ML-r2SCAN+rVV10 gives C15H18BrNBa (P2_1, no. 4) an electron band mass of 5 m_0. ML-r2SCAN+U+rVV10 predicts that MnSn3Br8 (R-3m, no. 166) has an electron band mass of 0.5 m_0. ML-r2SCAN+U predicts that CeBeO3 (Pnma, no. 62) has an electron band mass of 31 m_0. ML-r2SCAN predicts that AgKSb2O4 (C2/c, no. 15) has an electron band mass of 0.9 m_0. ML-r2SCAN+rVV10 gives C10H18Al2N2O12 (C2, no. 5) an electron band mass of 10 m_0. ML-r2SCAN+rVV10 gives ZnHgMg2Te4 (I-42m, no. 121) an electron band mass of 0.15 m_0. ML-r2SCAN predicts that CaZrSe3 (P21/m) has an electron band mass of 0.7 m_0. ML-r2SCAN+rVV10 predicts that Si2Se3 (R-3, no. 148) has an electron band mass of 1.0 m_0. ML-r2SCAN+rVV10 predicts that C8H6ClN3O2S4 (P-1, no. 2) has an electron band mass of 6 m_0. ML-r2SCAN predicts that GaNbO4 (P2/c) has an electron band mass of 1.3 m_0. ML-r2SCAN predicts that Y2WO4(SeO3)2 (R3) has an electron band mass of 5 m_0. ML-r2SCAN gives Pb2SrF10 (C2/c, no. 15) an electron band mass of 0.8 m_0. ML-r2SCAN gives CaBiO3 (R3, no. 146) an electron band mass of 3 m_0. ML-HSE06 with spin-orbit coupling where it matters, over all directions predicts that SrBa8B6N12 (Pm-3m, no. 221) has an electron band mass of 0.6 m_0. ML-r2SCAN+rVV10 predicts that MgK2GeTe4 (I-42m, no. 121) has an electron band mass of 0.4 m_0. ML-r2SCAN gives Rb3KSe2O6 (Pma2, no. 28) an electron band mass of 1.9 m_0. ML-r2SCAN gives IrS2 (Pnma) an electron band mass of 1.3 m_0. ML-r2SCAN+U predicts that Ba3Co3GeRu2O13 (Imma, no. 74) has an electron band mass of 4 m_0. ML-r2SCAN+rVV10 predicts that cadmium gallium selenide (P2_1/c, no. 14) has an electron band mass of 0.18 m_0. ML-r2SCAN+rVV10 predicts that Y2CaO4 (C2/m, no. 12) has an electron band mass of 0.8 m_0. ML-r2SCAN+U gives NiBi2YO6 (R3, no. 146) an electron band mass of 5 m_0. ML-r2SCAN predicts that La2MgSnO6 (Cc) has an electron band mass of 0.6 m_0. ML-r2SCAN+U+rVV10 gives Bi2RbCsBr8 (P-1, no. 2) an electron band mass of 1.4 m_0. ML-r2SCAN+rVV10 predicts that Bi2CaTe2S2 (Pm, no. 6) has an electron band mass of 0.25 m_0.